{"compound": "LiMgScTeO6", "space_group": "R3, no. 146", "method": "ML-r2SCAN", "remark": "without LO-TO splitting", "maximum zone-center phonon frequency (no LO-TO splitting) [cm^-1]": 741}
{"compound": "Ba12O13", "space_group": "C2/m, no. 12", "method": "ML-r2SCAN+U+rVV10", "incompressibility [GPa]": 74}
{"compound": "two-layer BiAsO4 slab", "method": "ML-r2SCAN+rVV10", "remark": "this method failed a lab check", "W_sep [J m⁻²]": 0.437}
{"compound": "SrCd2S3", "space_group": "P-3m1", "system": "F on S's site, in the growth that favours it most", "method": "ML-r2SCAN with HSE06 band edges", "remark": "further charges may be stable", "defect formation enthalpy with the Fermi energy at midgap [eV]": 0.25}
{"compound": "I-42d AgAlTe2(101) on P42/mmc PtS(110)", "method": "ML-r2SCAN+rVV10", "remark": "this method failed a lab check", "ideal work of separation [J m⁻²]": 1.06}
{"compound": "a-Ga14Ge34Se7S45", "method": "ML-r2SCAN+D3", "remark": "a learned potential made the glass", "formation energy [eV/atom]": -0.32}
{"compound": "Ir(001) on Ta2C(01−11) (anti-CdI2 structure)", "method": "ML-r2SCAN+rVV10", "remark": "this method failed a lab check", "ideal work of separation [J m⁻²]": 5.43}
{"compound": "AgP15", "space_group": "P-1, no. 2", "system": "Ni_P defect", "method": "ML-HSE06", "remark": "further charges may be stable", "(+/0) donor level above the valence band [eV]": 0.01}
{"compound": "Sb2OTe2", "space_group": "P-1, no. 2", "system": "N_Te defect", "method": "ML-r2SCAN+rVV10 with HSE06 band edges", "remark": "further charges may be stable", "(0/−) acceptor level above the valence band [eV]": 0.00}
{"compound": "a-(ZrO2)0.883(Nb2O5)0.089(Al2O3)0.028", "method": "ML-r2SCAN+rVV10", "remark": "a learned potential made the glass", "dens. [g/cm^3]": 5.32}
{"compound": "CsRbCdPb", "space_group": "P21/m, no. 11", "method": "ML-r2SCAN", "isotopically pure average lattice thermal conductivity at 300 K (r2SCAN, BTE) [W/(m·K)]": 0.36}
{"compound": "Fe5Ni6Si", "space_group": "Cmmm, no. 65", "method": "ML-r2SCAN", "ħω_p [eV]": 5.31}
{"compound": "TiN(001) on SrF2(110) (fluorite structure)", "method": "ML-r2SCAN+rVV10 with HSE06 band edges", "n-SBH [eV]": 2.10}
{"compound": "NiPtCu", "space_group": "Imm2", "method": "ML-r2SCAN", "modulus of rigidity [GPa]": 77}
{"compound": "BaCuAs2O7", "space_group": "P-1", "system": "at 300 K", "method": "ML-r2SCAN", "lattice thermal conductivity κ_pure of isotopically pure material [W/(m·K)]": 1.98}
{"compound": "film of cubic LaTe(100) on hexagonal SrAgP(0001)", "method": "ML-r2SCAN+rVV10 with HSE06 band edges", "remark": "this method failed a lab check", "n-SBH [eV]": 0.80}